Machine-learning estimates, not calculations

With ML-estimated r2SCAN, we obtain for the 0 state of C_int in polar orthorhombic HfO2 a migration barrier of 1.43 eV.